Estimates for ideal, clean interfaces

## Hf3Ge2(110)/PbS(110)
ML-estimated r2SCAN+rVV10 results
remark: this method failed a lab check: work of separation
work of separation W_sep: 2.1 J m⁻²

## ScAuSn(110)/BiO2(11-1)
ML-estimated r2SCAN+rVV10 results
work of separation W_sep: 3.2 J m⁻²

## CoGa(111)/PaIr3(100)
ML-estimated r2SCAN+rVV10 results
work of separation W_sep: 4.4 J m⁻²

## Mo5Si3(110)/LaPb3(110)
ML-estimated r2SCAN+rVV10 results
work of separation W_sep: 2.3 J m⁻²